Estimates, from a fitted model

For each compound: ML-estimated E_g [eV]; ML-estimated volume per atom V₀ [Å³]; ML-estimated thermal conductivity [W m⁻¹ K⁻¹]; ML-estimated Young's modulus [GPa]; ML-estimated formation enthalpy [eV/atom]
Se$_{0.4}$I$_{0.6}$: 1.53, 36.9, 0.71, 16.0, 0.00
Sn$_3$Ag$_6$Cd$_5$Te$_{14}$: 0.67, 31.3, 0.66, 36.0, -0.27
Sr$_{0.96}$La$_{0.04}$TiO$_3$: 3.22, 11.96, 7.4, 263, -3.5
Ga1.6Cu0.8S2.2: 2.31, 19.47, 3.79, 86, -0.8
KAlS1.4Se0.6: 3.77, 26.0, 1.37, 29.8, -1.5
O$_{0.98}$S$_{0.02}$: 3.47, 14.49, 2.07, 11.6, 0.09
SrTl2SnS4 [I-4]: 2.05, 26.6, 0.62, 36.1, -0.9
VZrN$_3$: 1.49, 11.49, 8.3, 200, -1.2
PbS$_2$O$_6$: 4.85, 14.10, 1.42, 40.6, -1.4
CaSe$_{0.8}$S$_{0.2}$: 3.94, 25.4, 6.8, 87, -2.3
TlH4Br4N: 3.08, 21.4, 0.459, 12.5, -0.52
Ca2Fe2NiMoO9: 1.76, 11.84, 2.59, 137, -2.2
KSmCdSe3: 2.43, 29.1, 1.13, 41.4, -1.5
Cs4Ag9(PSe3)4: 2.15, 27.6, 0.274, 25.3, -0.49
Zn$_{0.9}$S$_{0.85}$In$_{0.1}$P$_{0.15}$: 2.59, 20.3, 3.62, 85, -0.9
KMn$_{0.3}$Mg$_{0.7}$H$_3$: 2.92, 13.44, 3.39, 58, -0.31